Machine-learning estimates for possibly hypothetical materials (not simulated directly).

ML-DFT (r2SCAN) run on Hg3Cd4Te6Br2 in #156, (10-10) facet finished: surface formation energy = 0.17 J m-2
ML-RPBE run on Ga3Se2S2 in C2/m, (111) surface finished: RPBE ΔE_ads(*Cl) = -0.25 eV